These calculated values have been blurred a little, so none is exact

We ran approximate HSE06 on the Zn_Ga-V_Ga pair in wurtzite GaN (P63mc) (remark: Zn_Ga–v_Ga(+1) can rearrange into a lower defect; the host may rearrange around Zn_Ga–v_Ga(+1); Zn_Ga–v_Ga(0) can rearrange into a lower defect; the host may rearrange around Zn_Ga–v_Ga(0); Zn_Ga–v_Ga can rearrange into a lower defect) and found that its transition level above valence band (+1/0) is 1.33 eV.

When interstitial Ga atoms, q = +3 in HfZrO4 (ordered ferroelectric) is calculated with approximate HSE06, the migration barrier (along [1 0 0]) is 1.95 eV.

When the B_Si-Cu_i pair in alpha-quartz SiO2 (P3221) is calculated with approximate HSE06, the neutral binding energy is 6.2 eV.

When N interstitial in charge state 0 in C (diamond-cubic, unpaired electrons: 1) is calculated with approximate r2SCAN, the hopping barrier for long-range diffusion (in all three dimensions) is 2.46 eV.

When a single Te atom replacing P immediately neighbouring the O-on-P substitution in zinc-blende GaP is calculated with approximate HSE06, the energy released by the reaction O_P(+1) + Te_P(+1) → O_P–Te_P(+2) is -0.14 eV.

When lanthanum substituting for hafnium next to a F_i interstitial in monoclinic HfO2 (P21/c) is calculated with approximate HSE06 (remark: the host may rearrange around La_Hf–F_i(+1); a lower state of La_Hf–F_i(+1) may be missing; the host may rearrange around La_Hf–F_i(0)), the thermodynamic charge transition level (+1/0) from the valence band is 0.4 eV.

When Mo hopping via vacancies in Nb (Im-3m) (bcc, on Nb's site, paired with a vacancy of Nb) is calculated with approximate r2SCAN, the migration energy (in all three dimensions) is 1.48 eV.

When Be on Al's site next to Zn on Al's site in 2H-AlN is calculated with approximate HSE06, the binding energy (positive if they attract) (Fermi level at the valence band's top) is 0.01 eV.

When the 1NN complex of one N atom in place of a host O atom with interstitial F in crystalline InGaZnO4, with Ga and Zn ordered in rows is calculated with approximate HSE06 (remark: N_O–F_i(+2) can rearrange into a lower defect; N_O–F_i(+1) can rearrange into a lower defect; the host may rearrange around N_O–F_i(+1); N_O–F_i can rearrange into a lower defect), the thermodynamic charge transition level (+2/+1) from the valence band is -0.18 eV.

When Ar_i with charge 0 in ZnTe (zinc-blende) is calculated with approximate r2SCAN, the diffusion barrier (in all three dimensions) is 1.22 eV.

When the nearest-neighbour pair of a single O interstitial and Cl substituting for O in α-Al2O3 is calculated with approximate HSE06, the binding energy of the pair in charge state +1 is 0.31 eV.

We ran approximate r2SCAN on the +2 state of Ca_int in TiO2 (rutile) (remark: The test that the top is a first-order saddle didn't settle) and found that its migration barrier (along [0 0 1]) is 1.37 eV.

When a vacancy of C next to a vacancy of C in 4H-SiC is calculated with approximate HSE06, the energy lowering upon pairing, v_C(0) + v_C(0) → v_C–v_C(0) is 1.46 eV.

We ran approximate HSE06 on Fe on Ga's site next to Li on Ga's site in β-Ga2O3 and found that its binding energy in the neutral charge state is 0.3 eV.

We ran approximate HSE06 on C substituting for P next to Se at a P site in zinc-blende InP and found that its binding energy (positive if they attract) (between neutral defects) is 1.66 eV.

When the F_O-N_O complex in rhombohedral LaAlO3 is calculated with approximate HSE06, the charge-conserving binding energy for F_O(+1) + N_O(-1) → F_O–N_O(0) is 0.11 eV.

We ran approximate HSE06 on a vacancy of Te next to interstitial H in zinc-blende CdTe and found that its defect-pair binding energy for v_Te(0) + H_i(+1) → v_Te–H_i(+1) is 1.29 eV.

We ran approximate HSE06 on a nearest-neighbor pair of a vacant oxygen site and fluorine at an oxygen site in cubic Y2O3 (Ia-3) (remark: F_O–v_O(-1) has rearranged away from the named sites) and found that its thermodynamic 0/-1 level above the valence band is 5.17 eV.

We ran approximate HSE06 on Li in place of one Mg atom paired with a missing Mg atom in MgO (Fm-3m) and found that its -2/-3 level, VBM-referenced is 1.55 eV.

When N on Se's site next to P on Se's site in 2H-WSe2 is calculated with approximate HSE06, the transition level above valence band (0/-1) is 0.12 eV.

When substitutional P on the Si sublattice paired with a H atom at an interstitial site in zinc-blende SiGe (an ordered alloy) is calculated with approximate HSE06 (remark: P_Si(+1) can rearrange into a lower defect), the neutral complex dissociation energy is 1.31 eV.

We ran approximate HSE06 on Zn substituting for In beside Sn replacing an In atom in bixbyite In2O3 and found that its charge-neutral pair binding energy is 1.84 eV.

We ran approximate HSE06 on Be_Zn–V_Zn pair in charge state -2 in ZnO (P63mc) (wurtzite) and found that its diffusion barrier (in all three dimensions) is 1.62 eV.

We ran approximate r2SCAN on migration of interstitial La in BN (P63/mmc) (hexagonal, charge +3) and found that its migration barrier (within the (0 0 1) plane) is 0.2 eV.